ML-r2SCAN+U and HSE06 predicts that FeSiTa₃O₁₁ (space group R3̄c) has a high-frequency relative permittivity of 4.7.
ML-DFT-HSE06 gives C₁₄H₂₁BrO₃ (space group P2₁) a high-frequency relative permittivity of 2.5.
ML-DFT-r2SCAN predicts that a (113)-oriented surface of V₂Fe₃C₃ (space group C2/m) has a work function φ of 4.4 eV.
ML-DFT-r2SCAN gives a (310)-oriented surface of Ti₄TaN₄ (space group I4/m) a specific surface energy of 1.8 J m⁻².
ML-DFT-HSE06 predicts that Si₃B₂₂C₄ (space group P1) has a predicted E_gap of 2.5 eV.
ML-r2SCANh gives Be₃WMo₂N₆ (space group Cmm2) a predicted E_gap of 1.6 eV.
ML-HSE06 + spin-orbit coupling predicts that the Si₀.₂₅Ge₀.₇₅–Si₀.₈₄₃₇₅Ge₀.₁₂₅Sn₀.₀₃₁₂₅ heterointerface, strained to Si₀.₃₄₃₇₅Ge₀.₆₅₆₂₅ (001) (remark: this method failed a lab check) has a conduction band step from Si₀.₂₅Ge₀.₇₅ to Si₀.₈₄₃₇₅Ge₀.₁₂₅Sn₀.₀₃₁₂₅ of -0.5 eV.
ML-r2SCAN+rVV10 with HSE06 band edges gives Pm-3m Ca3PN(110) on Fd-3m C(100) a valence band step from C to Ca₃PN of 1.5 eV.